Values estimated by a neural network for materials that may not exist (not first-principles results):

[ML-DFT (r2SCAN)] (110) cubic GaCuZnNi surface in F-43m: tensile surface stress averaged over directions = 3.22 N/m
[ML-DFT (r2SCAN)] Ni2SiO4 in R-3, (21-31) surface: tensile surface stress averaged over directions = 0.16 N/m
[ML-DFT (r2SCAN)] (11-20) rhombohedral AlInZnO4 surface in R3m: tensile surface stress averaged over directions = 1.04 N/m
[ML-r²SCAN+rVV10] (001) monoclinic UCaI6 surface in C2/c: tensile surface stress averaged over directions = 0.07 N/m
[ML-r²SCAN+rVV10] TeBi3 in R-3m, (11-20) surface: tensile surface stress averaged over directions = 0.42 N/m
[ML-r²SCAN+rVV10] Sb2TeS2 in Pnma, (010) surface: tensile surface stress averaged over directions = 0.08 N/m
[ML-DFT (r2SCAN)] Sr6HoRh(BO3)6 in R-3, (10-11) surface: tensile surface stress averaged over directions = -0.24 N/m
[ML-r²SCAN+U] (001) orthorhombic NiNd2O4 surface in Cmce: tensile surface stress averaged over directions = 0.94 N/m
[ML-DFT (r2SCAN)] Ti6Pd7Al16 in Fm-3m, (110) surface: tensile surface stress averaged over directions = 1.78 N/m
[ML-DFT (r2SCAN)] (210) orthorhombic AgCuHf surface in Pnma: tensile surface stress averaged over directions = 1.59 N/m
[ML-r²SCAN+U] (11-1) monoclinic Mn2LaSbP2O12 surface in P21/c: tensile surface stress averaged over directions = 1.15 N/m
[ML-DFT (r2SCAN)] (110) cubic Na2Se surface in Fm-3m: tensile surface stress averaged over directions = 0.15 N/m
[ML-r²SCAN+U] (0001) trigonal BiV3Ta4Sr6O22 surface in P-3m1: tensile surface stress averaged over directions = -0.36 N/m
[ML-DFT (r2SCAN)] (100) tetragonal As3Te surface in I-4: tensile surface stress averaged over directions = 0.28 N/m
[ML-r²SCAN+U] Ba2Mn2AgF12 in P-1, (001) surface: tensile surface stress averaged over directions = 0.43 N/m
[ML-DFT (r2SCAN)] (100) cubic BaAg2 surface in Pm-3m: tensile surface stress averaged over directions = 0.34 N/m
[ML-DFT (r2SCAN)] BiHfAsO6 in P-31c, (10-10) surface: tensile surface stress averaged over directions = -0.34 N/m
[ML-DFT (r2SCAN)] V5Se3 in I4/mcm, (101) surface: tensile surface stress averaged over directions = 0.08 N/m
[ML-DFT (r2SCAN)] Zn2SbN3 in Cmc21, (100) surface: tensile surface stress averaged over directions = -0.65 N/m
[ML-DFT (r2SCAN)] (001) orthorhombic InScLa3 surface in Cmcm: tensile surface stress averaged over directions = 0.74 N/m
[ML-r²SCAN+rVV10] (100) monoclinic AsTeSe4 surface in C2/m: tensile surface stress averaged over directions = 0.14 N/m
[ML-DFT (r2SCAN)] (100) orthorhombic Sn2PtAl surface in Cmcm: tensile surface stress averaged over directions = 1.67 N/m
[ML-DFT (r2SCAN)] SrPtIn6 in P4/mmm, (101) surface: tensile surface stress averaged over directions = 0.95 N/m
[ML-r²SCAN+rVV10] (10-12) trigonal Cd2BaP2 surface in P-3m1: tensile surface stress averaged over directions = 0.30 N/m